Estimates, from a fitted model

# ML-estimated transverse sound speed [km·s⁻¹]
B12Dy3Rh4, 4.03
Sr2DySbO6, 3.44
Zr1.12Ir0.98Sb0.855Bi0.045, 2.52
CsI0.97F0.03 (space group Pm-3m), 1.27
Co4Sn6.27Sb5.73, 2.52
K2.97Ag0.03SbSe4, 1.30
Zn5Mg4Eu6Sb10, 2.06
YNiAs, 2.83